Machine-learning estimates, not calculations

a cubic GaSb(100)/PbFCl-type CaHBr(001) junction was studied in estimated r2SCAN+rVV10, where its work of separation equals 0.2 J/m².
Fm-3m Co(100) on Fm-3m Ac(110) was studied in estimated r2SCAN+rVV10, where its work of separation equals 2.5 J/m².
a cubic Si(111)/cubic OsSi(100) junction was studied in estimated r2SCAN+rVV10, where its work of separation equals 3.6 J/m².
Within estimated r2SCAN+rVV10, P-6m2 TaN(10-11) on Cmcm LaRh(010) is found to have a work of separation of 2.6 J/m².
Within estimated r2SCAN+rVV10, a hexagonal HfB₂(0001)/hexagonal NaO(0001) junction (remark: this method failed a lab check: work of separation) is found to have a work of separation of 3 J/m².
Within estimated r2SCAN+rVV10, a tetragonal InGaAs₂(100) [zincblende (110)]/monoclinic MgWO₄(110) junction is found to have a work of separation of 0.4 J/m².
Within estimated r2SCAN+rVV10, Sb(0001)/wolframite-structured InTaO₄(010) (remark: this method failed a lab check: a work of adhesion's change between two substrates) is found to have a work of separation of 0.5 J/m².
Within estimated r2SCAN+rVV10, a L10 MnPt(001)/kesterite Cu₂ZnSnS₄(100) junction (remark: this method failed a lab check: work of separation) is found to have a work of separation of 2.4 J/m².
Within estimated r2SCAN+rVV10, Pnma Ir2Si(001) on Fm-3m Co(111) is found to have a work of separation of 3.8 J/m².
a hexagonal La(0001)/α-MoB(001) junction was studied in estimated r2SCAN+rVV10, where its work of separation equals 3.2 J/m².
Within estimated r2SCAN+rVV10, a cubic ScSb(100)/matlockite-type PbBrF(001) junction (remark: this method failed a lab check: work of separation) is found to have a work of separation of 0.6 J/m².
Within estimated r2SCAN+rVV10, an orthorhombic Hf₃AlN(001)/hexagonal Sc₂O₂S(0001) junction (remark: this method failed a lab check: work of separation) is found to have a work of separation of 1.8 J/m².
Within estimated r2SCAN+rVV10, a bcc Na(100)/tetragonal CaHI(001) junction (remark: this method failed a lab check: work of separation) is found to have a work of separation of 0.2 J/m².
a cubic MgPd(111)/rhombohedral RbTmS₂(0001) junction was studied in estimated r2SCAN+rVV10 (remark: this method failed a lab check: work of separation), where its work of separation equals 0.5 J/m².
Within estimated r2SCAN+rVV10, Pm-3m SmRh(110) on Fd-3m Si(110) (remark: this method failed a lab check: work of separation) is found to have a work of separation of 2.8 J/m².
Within estimated r2SCAN+rVV10, an orthorhombic CuTe(001)/tetragonal NbAs(001) junction is found to have a work of separation of 2.2 J/m².
Within estimated r2SCAN+rVV10, a cubic Nb₃Sn(100)/cubic CsPbBr₃(100) junction (remark: this method failed a lab check: work of separation) is found to have a work of separation of 1.4 J/m².
R-3c Al2O3(0001) on I-42d AgInS2(110) was studied in estimated r2SCAN+rVV10, where its work of separation equals 1 J/m².
a C15 YRh₂(110)/rock-salt ThP(100) junction was studied in estimated r2SCAN+rVV10, where its work of separation equals 2.8 J/m².
an orthorhombic SiSe₂(110)/chalcopyrite MgGeAs₂(100) junction was studied in estimated r2SCAN+rVV10, where its work of separation equals 0.2 J/m².
Fm-3m Ni(100) on Fddd RuGa2(111) was studied in estimated r2SCAN+rVV10 (remark: this method failed a lab check: work of separation), where its work of separation equals 3.5 J/m².
a rhombohedral Ni₃Se₂(101̄1)/tetragonal AgGaSe₂(101) junction was studied in estimated r2SCAN+rVV10 (remark: this method failed a lab check: work of separation), where its work of separation equals 0.6 J/m².
Within estimated r2SCAN+rVV10, a bcc Li(100)/trigonal SrMg₂As₂(101̄1) junction (remark: this method failed a lab check: work of separation) is found to have a work of separation of 0.8 J/m².
Within estimated r2SCAN+rVV10, a hcp Os(0001)/hexagonal Sc₅Ge₃(0001) junction is found to have a work of separation of 3.3 J/m².